These calculated values have been blurred a little, so none is exact

Mg on Al's site next to Zr on Al's site in α-Al2O3 [R-3c] was studied in approximate HSE06 hybrid DFT, where its E_bind (positive means attraction) for neutral pair from neutral constituents equals 6.37 eV.